Learned estimates of DFT results.

Compound  Symmetry  Theory  Bandgap (r2SCAN, SOC not included) [eV]
Pb₂K₂Cs₂S₃O₃  P-1, no. 2  ML-DFT (r2SCAN)  2.0
MgNiC₂O₆  P1, no. 1  ML-DFT (r2SCAN)  3.3
SnKRbO₃  C2/c, no. 15  ML-DFT (r2SCAN)  2.8
Zr2GeO6  P321  ML-DFT (r2SCAN)  4.3
Ca3Bi2  I-42d  ML-DFT (r2SCAN)  1.0
YBaIO₆  P-31c, no. 163  ML-DFT (r2SCAN)  3.3
C₇H₇Cl₂CuN₇  P-1, no. 2  ML-DFT (r2SCAN)  1.4
SbPaO4  I41/amd  ML-DFT (r2SCAN)  2.0